# Surrogate-model predictions

Crystal & Space group & Method & ΔH$_{f}$ [eV/atom] \\
\hline
Si2Mg2C2O2F & R-3m & ML-r²SCAN & -1.91 \\
CuNbAl2 & Cmcm & ML-r²SCAN & -0.34 \\
Al6Cr4Ge3Ir2Rh & Amm2 & ML-r²SCAN & -0.44 \\
Y$_{6}$Ni$_{13}$Al$_{4}$ & Im-3m & ML-r²SCAN & -0.52 \\
KTc$_{3}$O$_{6}$ & Immm & ML-r²SCAN & -1.61 \\
SrAl$_{2}$Sn$_{4}$ & I4/mmm & ML-r²SCAN & -0.10 \\
Sr$_{2}$Mg$_{9}$GeO$_{12}$ & P2$_{1}$ & ML-GGA-PBEsol & -2.60 \\
ScTcRe2 & R3m & ML-r²SCAN & -0.22 \\
TiNbCdRe$_{2}$W$_{11}$ & Cc & ML-r²SCAN & 0.01 \\
C$_{8}$H$_{6}$F$_{3}$NO & P-1 & ML-r²SCAN+rVV10 & -0.46 \\
SiTe$_{3}$ & P2$_{1}$/c & ML-r²SCAN & -0.03 \\
CHP & P4/nmm & ML-r²SCAN+rVV10 & 0.09 \\